A fitted model's guesses for real and hypothetical materials.

We ran ML-r2SCAN on ordered BeTe₀.₁₂₅Se₀.₈₇₅ [F-43m] and found that its zero-point vibrational energy is 59.4 meV per atom.